amorphous 35Y₂O₃–54SiO₂–10.9Ta₂O₅ (mol%)
functional: an ML model of a learned potential
density ρ: 4.7 g/cm3

Ca₂SeS (#187)
functional: ML-DFT-r2SCAN
high-frequency dielectric constant ε_∞: 4.8

Hf₂Ti₄GeMo₄S₁₄ (#8), neutral molybdenum-site vacancy, molybdenum-rich environment
functional: ML-DFT-r2SCAN
E_f: 1.8 eV

rhombohedral Ga₂O₃(011̄2) on top of tetragonal PbTiO₃(100)
functional: ML-r2SCAN+rVV10
remark: this method failed a lab check
work of separation per unit area: 2.3 J m-2

Fe₆₄B₂₄P₁₂ glass
functional: ML-DFT-r2SCAN
remark: a learned potential made the glass; the modulus is about 15% above a fully relaxed glass's
Young's modulus: 185 GPa

1L-WSi₂N₄ supported on VTe₂
functional: ML-r2SCAN+rVV10
ideal work of separation (unrelaxed): 0.3 J m-2

6H-SiC(0001̄)–Er₃Si₅ interface
functional: ML-r2SCAN with HSE06 band edges
remark: this method failed a lab check; 4f levels left out
n-type Schottky barrier height: 1.7 eV

IrY/a-Al₂O₃ gate stack, with 7 O/nm² at the interface
functional: ML-DFT-r2SCAN
remark: a learned potential made the glass; this method failed a lab check
effective workfunction Φ_eff: 3.8 eV